Estimates, from a fitted model

Table. ML-estimated hardness [GPa].
Co5Cu3: 2.26
Nb₁.₂₆Al₁.₇₄: 8.8
Y₅S₄ (P2₁/c, monoclinic): 3.46
Rh₂₃C₆: 3.90
Y₈Zr₃Si₆W₃C₆: 9.0
Ta0.89W0.11C (Fm-3m): 19.3
RuCoRhGe: 5.3
Cu0.05As1.8P0.1Te2.9: 1.28